Values estimated by a neural network for real and hypothetical materials (not calculations):

At the ML-HSE06 + spin-orbit coupling level, the AlAs/Al0.375In0.625P heterojunction, (110) orientation, at the in-plane lattice constant of GaAs (remark: this method failed a lab check) shows a band offset CBM(In0.625Al0.375P) − CBM(AlAs) of 0.06 eV.

At the ML-r2SCAN level, MoPdBa2Te4 (110) (space group P4_2/mcm) shows an E_surf of 0.30 J/m².

At the ML-r2SCAN level, a RhTe/InGaP2(001) Schottky junction shows a γ_int of 0.38 J/m².

According to ML-r2SCAN with HSE06 band edges, a ScH2/BeTe(001) Schottky junction (remark: this method failed a lab check) has an n-SBH of 1.24 eV.